Compound	Functional	Remark	Formation energy per atom [eV/atom]
amorphous Ni89Al9P2	ML-DFT (r2SCAN)	a learned potential made the glass	-0.04
a-Ge0.51Si0.32Te0.17	ML-r²SCAN+rVV10	a learned potential made the glass	0.15